Machine-learning estimates for real and hypothetical materials

Crystal, Space group, Case, Method, Remark, Result
monoclinic Zn3In2F8, C2/m, -, ML-r2SCAN+rVV10, -, bulk modulus 24 GPa
rhombohedral InMo8B(11-20) surface, R3m, -, ML-r2SCAN, -, surface energy 2.6 J m-2
orthorhombic Sr3AlSb3, Cmce, "vanadium atom occupying a Sb lattice site, in the growth that favours it most", ML-r2SCAN+rVV10 with HSE06 band edges, further charges may be stable, formation energy with the Fermi level at midgap 2.2 eV
amorphous Hf53Si19Zr18Se10 oxide, -, -, ML-r2SCAN+rVV10, a learned potential made the glass, formation energy -3.3 eV atom⁻¹
Fd-3m ZrW2(111) on Cmc21 Mg2PN3(100), -, -, ML-r2SCAN+rVV10, this method failed a lab check, ideal work of separation 2.6 J m-2
monoclinic Ag2ZnAl2S5, Cm, Mg atom occupying an Al lattice site (Mg_Al), ML-r2SCAN with HSE06 band edges, further charges may be stable, (0/−) defect level above the top of the valence band 0.3 eV
As8BrCl7O8, I212121, (101) surface, ML-r2SCAN+rVV10, -, surface energy 0.2 J m-2
amorphous Al35N46C19 at 2.894 g/cm³, -, -, ML-r2SCAN, a learned potential made the glass, static dielectric constant ε_0 9